Cmcm NbB(010) on F-43m AlN(110), fit 2 / ML-r²SCAN+rVV10 (remark: this method failed a lab check) / interface separation energy: 2.84 J m⁻²
R-3 MgTiO3(0001) on R-3m RbHoS2(10-11) / ML-r²SCAN+rVV10 (remark: this method failed a lab check) / interface separation energy: 0.68 J m⁻²